rock salt-type NbC (110)/Pd (001) interface | ML-r²SCAN+rVV10 (remark: this method failed a lab check) | work of separation 4.31 J/m²
ThH2-type Pt2Si (112)/Ru (0001) interface | ML-r²SCAN+rVV10 (remark: this method failed a lab check) | work of separation 4.04 J/m²
RuAl(110) on TiN(110) (rock salt structure) | ML-r²SCAN+rVV10 (remark: this method failed a lab check) | work of separation 3.50 J/m²
Ga2O3 (0001) (corundum type)/Li (110) interface | ML-r²SCAN+rVV10 (remark: this method failed a lab check) | work of separation 2.29 J/m²